Estimates for ideal, clean interfaces

* HfH$_{2}$ (101) deposited on ZnCN$_{2}$ (110): ML-predicted r2SCAN+rVV10 (remark: this method failed a lab check: work of separation) work of separation 0.92 J/m²